Nd(0001) [P63/mmc] deposited on CdS(10-10) [P63mc] was studied in ML-r2SCAN+rVV10 with HSE06 band edges (remark: this method failed a lab check; 4f levels left out), where its Schottky barrier to the valence band equals 2.3 eV. HfTa(PO4)3 [R3c] was studied in ML-r²SCAN, where its highest polar LO phonon frequency equals 1285 cm^-1. Within ML-r2SCAN+U, Ca2 O8 Ti3 [C2/m] is found to have a stiffness matrix element C44 of 79 GPa. Ca(111) [Fm-3m] deposited on Ba4As2O(001) [I4/mmm] was studied in ML-r2SCAN+rVV10 with HSE06 band edges (remark: this method failed a lab check), where its Schottky barrier to the valence band equals 1.4 eV. Within ML-r2SCAN+D4, Sb1 Se1 [P-3m1] is found to have a Young's modulus of elasticity of 47 GPa. Co12 In3 Zn1 [P4/mmm] was studied in ML-r²SCAN, where its interband contribution to ε_2 at 0.5 eV equals 75. Within ML-r²SCAN, La3 O4 [Cmmm] is found to have a crystallographic density D_x of 6.2 g cm⁻³. Ba1 Ga1 H1 Y5 [P4/mmm] was studied in ML-r²SCAN, where its SOC-corrected cohesive energy equals 3.7 eV/atom. S6 Sc4 Sm2 Te3 [R-3] was studied in ML-r2SCAN+rVV10, where its ab-plane hole mass equals 0.6 m₀. Mn1 Pd9 Sb2 [P4/mmm] was studied in ML-r²SCAN, where its log-log slope of magnetic moment versus volume equals 0.2. Mg1 Mn2 O6 Sn1 [R3] was studied in ML-r2SCAN+U, where its stiffness matrix element C13 equals 96 GPa. Within ML-r²SCAN, Au1 Ca1 Pt4 Si3 Y1 [P-4m2] is found to have a R at λ = 450 nm of 40 %.